Predictions of a model fitted to DFT for real and hypothetical materials (not first-principles results).

| compound | space group | method | valence-band hole effective mass [m₀] |
|---|---|---|---|
| O33STa12 | C2 | ML-r2SCAN meta-GGA | 6 |
| CdLi2Si | F-43m | ML-r2SCAN+rVV10 | 0.18 |